YCu2 on AlSb(001) by ML-r²SCAN with HSE06 band edges (remark: this method failed a lab check) => electron barrier 0.64 eV
LaRu2 on diamond(110) by ML-r²SCAN with HSE06 band edges (remark: this method failed a lab check) => electron barrier 4.07 eV